Task: estimate the ML-r2SCAN result for amorphous SiO2/HfO2 with an oxide layer of 75% Ho and 25% Ta (remark: a learned potential made the glass; this method failed a lab check; the HfO2 is largely crystalline).
Answer: V$_t$ shift -0.235 V

Q: What does ML-HSE06 give for glassy S-Si (47 at.% Si, balance S) (remark: a learned potential made the glass)?
A: The predicted band gap E$_g$ excluding band-tail states is 2.93 eV.

Task: estimate the ML-r2SCAN with hybrid band edges result for amorphous Y$_{0.6}$Zr$_{0.4}$O$_{1.7}$ in contact with GaAs (remark: a learned potential made the glass; this method failed a lab check).
Answer: ΔE$_c$ (insulator relative to the semiconductor) 1.81 eV

Q: What does ML-r2SCAN+rVV10 give for K$_2$AgNbS$_4$ (space group Fddd)?
A: The formation enthalpy is -1.16 eV per atom.

Q: What does ML-r2SCAN give for amorphous B94Al6 oxynitride with 18% N (remark: a learned potential made the glass)?
A: The static dielectric constant is 4.00.

Q: What does ML-r2SCAN give for amorphous Al56La25Nb19 oxide (remark: a learned potential made the glass)?
A: The static dielectric constant is 15.5.

Q: What does ML-r2SCAN give for the (150) facet of Zn$_2$Be$_3$B$_2$ (space group Cmmm)?
A: The E$_{vac}$ − E$_F$ is 4.40 eV.

Q: What does ML-r2SCAN give for CuZn$_3$O$_3$ (space group Cmc2$_1$)?
A: The formation enthalpy is -1.24 eV per atom.

Q: What does ML-r2SCAN+rVV10, quasi-harmonic to first order give for Bi$_4$Te$_3$ (space group R$\bar{3}$m)?
A: The r²SCAN orientation-averaged coefficient of linear thermal expansion at 300 K is 13.6 ppm/°C.

Task: estimate the ML-HSE06 result for Co8Ti15SnTe40 (space group P1).
Answer: formation enthalpy -0.63 eV per atom

Task: estimate the ML-r2SCAN result for Ta3Ti4Al8Mo (space group P4/mmm).
Answer: ω$_p$ 4.16 eV

Q: What does ML-r2SCAN give for Cu$_3$In (space group Pm$\bar{3}$m)?
A: The electrical resistivity at 300 K is 4.61 micro-ohm cm.

Q: What does ML-r2SCAN+rVV10 give for VGe$_2$Se$_3$ (2L) (remark: this method failed a lab check)?
A: The separation energy per unit area is 0.355 J m⁻².

Q: What does ML-HSE06 give for NaSrNbS4 (space group Pnma)?
A: The predicted band gap is 2.99 eV.

Task: estimate the ML-r2SCAN+rVV10 result for Co2Sb3As3 (space group R-3).
Answer: K$_0$ 108 GPa

Task: estimate the ML-r2SCAN with HSE06's shift result for amorphous Ti53Ni34Ta13 oxide (remark: a learned potential made the glass; this method failed a lab check).
Answer: predicted Tauc gap energy E$_T$ 4.02 eV